None of the values below was calculated or measured; each is a machine-learned estimate of what the named method would yield. Some random noise has been added.

For reference, the surrogate HSE06 interstitial-to-cluster binding energy for the vacancy-centred ZnV cluster in germanium after capturing the Mo interstitial (remark: all defects neutral) is 2.6 eV.
Surrogate r2SCAN puts the relaxed work of separation (cost per unit area of detaching the film, with the impurity on the more favourable face) for the La(001)/La2O3(0001) (A-type sesquioxide structure) junction incorporating 3.7 C atoms per square nanometre (remark: not checked against measurements) at 1.13 J/m2.
The surrogate r2SCAN segregation energy per atom (most stable interface position minus a position inside the semiconductor) for the Be-on-Si substitution at the plane of contact between amorphous Y2O3 and Si(001) (remark: an idealized interface; a learned potential made the glass) is -0.9 eV.
When the interface between Os(0001) and ZrO2-ended BaZrO3(001) (cubic perovskite structure) containing 1.2e15 atoms/cm² of S (remark: not checked against measurements) is treated with surrogate r2SCAN, the work of separation after relaxation is 0.1 J/m².
With the surrogate r2SCAN functional, the interfacial segregation energy for an extra Na atom between lattice sites at the junction of Rh2Sb and Si(110) (remark: an idealized interface) works out to -1.52 eV.
Next is TiN(001) bonded to FeSi-type CoSi(110) with 7.4 atoms of H per square nanometre in between (remark: this method has passed no lab check, and failed one on pairs that react), where surrogate r2SCAN+rVV10 puts the interfacial work of separation at about 0.5 J/m².
Q: What is the surrogate r2SCAN segregation energy (negative when the best interface site is more stable than a site inside the semiconductor) for the Te_Si substitutional defect at the plane of contact between Pt2Sn3 (relaxed from COD 1522860) and Si(111) (remark: an idealized interface)? A: -1.7 eV.
The full dissociation energy (cost of separating the cluster into a vacancy and individual dopants, all neutral) that surrogate HSE06 assigns to a vacancy with four Ga on neighbouring lattice sites in Ge (Fd-3m) is 2.6 eV.
The defect-defect binding energy for Ge (Fd-3m) with the Li interstitial sitting right next to Cu at an interstitial site (remark: all defects neutral), according to surrogate HSE06, is 0.83 eV.
For a vacant site bordered by two Ga in substitutional positions in silicon, we find the surrogate HSE06 vacancy-dopant cluster binding energy (amount by which the neutral cluster lies below all its isolated neutral parts) to be 2.78 eV.
For amorphous SrO on SiGe(001) with a single Ni interstitial at the interface (remark: an idealized interface; a learned potential made the glass), we find the surrogate r2SCAN segregation energy (energy change on moving the dopant from inside the semiconductor to its most stable interface site) to be -0.50 eV.
At the surrogate r2SCAN level, the relaxed work of adhesion for TaN-ended tungsten carbide-type TaN(10-11) coated with K(110), with F at 4.9 atoms per nm² at the boundary (remark: not checked against measurements) is about 0.9 J/m².
Question: For the nearest-neighbour pair of Mg at a site normally held by Ga and the Co_In substitutional defect in InGaAs2 (P-4m2), what is the binding energy (neutral pair relative to its separate neutral parts, positive if bound) in surrogate HSE06? Answer: 0.46 eV.
Based on surrogate r2SCAN, the relaxed separation work for the Rh(111)-on-LiNbO3(11-20) (lithium niobate structure) interface carrying O at 2/3 monolayer coverage (remark: not checked against measurements) is estimated at 0.1 J/m2.
Note on substitutional Zn on the Si site at the interface between YGe and Si(110) (remark: an idealized interface): interfacial segregation energy (energy at the preferred interface site, taking the semiconductor interior as zero) with surrogate r2SCAN is -1.80 eV.
The table lists the surrogate r2SCAN interfacial segregation energy (energy at the preferred interface site, taking the semiconductor interior as zero) for the Sc interstitial at the interface that Ge(111) forms with Sr (fcc) (remark: an idealized interface) as -1.53 eV.
With the surrogate r2SCAN functional, the interface segregation energy (lowest-energy interface site minus semiconductor bulk site) for the Cr/SiGe(001) heterointerface hosting one Cl atom in an interstitial position (remark: an idealized interface) works out to -2.1 eV.
For the binding energy (energy released when two neutral defects form a neutral pair) for a complex of P on the Sn sublattice and an extra W atom between lattice sites at nearest-neighbour separation in litharge-type SnO, the surrogate HSE06 value is 0.0 eV.
